Neural-network predictions for materials that may not exist (not calculations)

We ran ML-r2SCAN on the (11-26) In9Ir4Sr11 surface (R3, rhombohedral) and found that its workfunction is 2.80 eV.
We ran ML-r2SCAN on the (101) surface of Mg2InMo4HN3 (Pmmm) and found that its workfunction is 3.83 eV.
When the (22-3) Sn4AgSe8 surface (C2/m, monoclinic) is calculated with ML-r2SCAN, the workfunction is 5.01 eV.
When the (11-1) surface of Al6CuNi3 (Cm) is calculated with ML-r2SCAN+rVV10, the workfunction is 4.37 eV.
We ran ML-r2SCAN on the (10-10) surface of EuZnSn (P63/mmc) and found that its workfunction is 2.60 eV.
We ran ML-r2SCAN on the (211) Al2PdRu surface (P4/mmm, tetragonal) and found that its workfunction is 4.48 eV.
When the (0001) surface of Sc10Cr3As10Rh3Se2 (P-3m1) is calculated with ML-r2SCAN, the workfunction is 4.98 eV.
We ran ML-r2SCAN+D4 on the (0001) ordered Np2Se0.5S0.5 surface (R3m, rhombohedral) and found that its workfunction is 3.85 eV.